Surrogate-model predictions

Crystal, Method, Remark, Work of separation [J/m²]
hexagonal SrAgP(10-12)/cubic PbS(111), surrogate r2SCAN+rVV10, -, 0.82
R-3c AlF3(10-14) on Pnma P2O5(100), surrogate r2SCAN+rVV10, -, 0.87
trigonal Nd2O2S(0001)/K2NiF4-type Ba2ZrS4(001), surrogate r2SCAN+rVV10, -, 0.62
orthorhombic HfSi(110)/P-Ti3AlC(100), surrogate r2SCAN+rVV10, -, 3.12
I4/mmm KrF2(101) on C2/m Ga2O3(100), surrogate r2SCAN+rVV10, -, 0.23
rhombohedral Sb(0001)/cubic YPt3(111), surrogate r2SCAN+rVV10, -, 1.7
orthorhombic CuSe2(101)/rhombohedral Ca2PI(10-14), surrogate r2SCAN+rVV10, this method failed a lab check: work of separation, 0.82
tetragonal CoPt(101)/Cu3Au-type NbIr3(111), surrogate r2SCAN+rVV10, -, 4.98